Estimates, from a fitted model

compound | ML-estimated Debye characteristic temperature [K]
Sb₂BrCl₁₅: 140
CuBiTeS: 180
Tm2TlN3: 330
Mo4TcSi3 [I4/mcm]: 480
CsFe(BaAs)₄: 170
Sn₂P₂Pt₃: 230
SrCu3Te3 [Pmmn]: 190
Mn₃CoSi₀.₃₉Ge₀.₆₁ [P2₁3, #198]: 470
SrAs2F12: 220
InPt₂.₈₂Co₀.₁₈: 240
PrCoSbO [P4/nmm, #129]: 300
NiS₀.₁₅O₀.₈₅: 520
CsEuBi: 110
Sc₂Fe₃In [P6₃/mmc, #194]: 360
BaAgBiTe₂Se: 170
NdAsPd: 260
Co2RhGe: 350
Tm₅Co₂In₄: 240
LaAg₉B₄: 250
LaFeAsLi₀.₉₅F₀.₀₅: 260
LaCuPd₄: 290
NaHfSi: 280
MgNi₀.₀₆₂₅Pd₁.₁₈₇₅Sb: 280
PtPb2Au: 140
Nb₅In₂Al: 310
K₀.₉₂Na₀.₀₈: 95
RbIn₂As₂H₅O₁₁: 340
Zr₂Ge: 400
EuGe₅: 270
Sr₃DyGaS₆: 280
Mn₀.₈Cu₁.₂ [Fm3̄m, #225]: 340
Cr₃Ag₅Bi₂S₁₀: 200